These calculated values have been blurred a little, so none is exact.

Approximate r2SCAN (VASP, unrelaxed) | Ga for Si in plane 2 (site 3, with 4 Si as neighbours) at a contact of amorphous Ti0.33Si0.67 on Si, sample 1 | electron barrier height shift | about 0.2 eV
In the case of the Sr–N complex (Sr(Zr)–N(O)) in monoclinic zirconium oxide, the metastable transition level (4+/3+) above E_v from approximate r2SCAN meta-GGA is -0.74 eV.
The approximate HSE06 hybrid DFT prediction for the migration energy barrier along the [1 0 0] direction of diffusion of the Si(Ti)-V(Ti) complex in TiO₂ (titania) (#141, anatase, q = -4) is 2.16 eV.
System: the InAlAs (In fraction 0.875)/In₀.₁₈₇₅Al₀.₈₁₂₅As₀.₅Sb₀.₅ heterojunction, coherently strained to (001)-oriented InP; functional: approximate HSE06 + spin-orbit coupling; CBO (In₀.₁₈₇₅Al₀.₈₁₂₅As₀.₅Sb₀.₅ − In₀.₈₇₅Al₀.₁₂₅As): 0.99 eV.
With approximate HSE06 hybrid DFT, the binding energy for neutral defects (energy cost of separating the pair) for In on Hf's site next to La on Hf's site in monoclinic HfO2 (P21/c) (remark: the host may rearrange around In_Hf–La_Hf(0)) is about 1.17 eV.
The approximate r2SCAN with HSE06 band edges data give the electron barrier height for a film of Zn on ZnS(001) (remark: this method failed a lab check: a barrier's change between two contacts on one III–V crystal; this method failed a lab check: a barrier's change between two nitrides or other such compounds on Si or Ge) as 1.35 eV.
Q: What is the approximate HSE06 hybrid DFT metastable triple donor level (3+/2+) below E_c for the N–La complex (N(O)–La(Zr)) in HfZrO₄ (hafnium zirconate) (#7, an ordered alloy)? A: about 3.87 eV.
Entry for the Mo Σ13(510) GB with two O interstitials (sites 1 and 2): approximate r2SCAN meta-GGA mean segregation energy ΔE_seg per point defect = about -2.62 eV.
Applied to rhombohedral BaTiF₆(112̄0) grown on tetragonal AlGaAs₂(100) [zincblende (110)], approximate r2SCAN+rVV10 with HSE06 band edges gives the VBO (BaTiF₆ − AlGaAs₂) as about -5.96 eV.
For a system consisting of As on N's site next to Zn on Ga's site in wurtzite GaN (P63mc) (remark: As_N–Zn_Ga can rearrange into a lower defect), the approximate HSE06 hybrid DFT binding energy for neutral defects (energy cost of separating the pair) is about 2.22 eV.
For B interstitial migration in ZrO₂ (zirconium oxide) (#14, monoclinic, q = +3), we find the approximate r2SCAN meta-GGA migration energy barrier along the [0 0 1] direction to be 0.63 eV.
For the CBO (AlAs − In₀.₁₂₅Ga₀.₈₇₅As) of In0.125Ga0.875As/AlAs on AlAs(001), approximate HSE06 + spin-orbit coupling yields about 0.18 eV.
The binding energy for neutral defects (energy cost of separating the pair) obtained with approximate HSE06 hybrid DFT for Ge on Ga's site next to Ge on Ga's site in β-Ga2O3 (C2/m) is about -0.5 eV.
Within the approximate HSE06 hybrid DFT approximation, the acceptor level (0/1-) above E_v for a vacancy of Mg next to interstitial H in MgO (Fm-3m) takes the value 0.7 eV.
With exchange and correlation described by approximate HSE06 + spin-orbit coupling, the electron barrier height shift for As for Si in plane 3 (site 3, with 4 Si as neighbours) at a contact of amorphous Y0.33Si0.67 on Si, sample 4 is -0.6 eV.
Approximate HSE06 hybrid DFT energy difference ΔE (Al site in the bulk-like region of AlN minus main interfacial site) for Al- or Ga-site Si at the AlN-on-GaN(0001) interface (2.85×10¹⁴ per cm²): 0.43 eV.
As for a film of Cd on GaN(0001̄) (remark: this method failed its lab check), the hole barrier height with approximate r2SCAN with HSE06 band edges comes out at about 1.4 eV.
For the vacancy–P complex (V(W)–P(Se)) in 2H-tungsten(IV) selenide (#194) (remark: P_Se–v_W(+1) can rearrange into a lower defect; P_Se–v_W can rearrange into a lower defect), the binding energy for (P(Se)–V(W))• formed from P(Se)× + V(W)× + h⁺ (energy cost of separating the pair) at the approximate HSE06 hybrid DFT level of theory is about 1.14 eV.
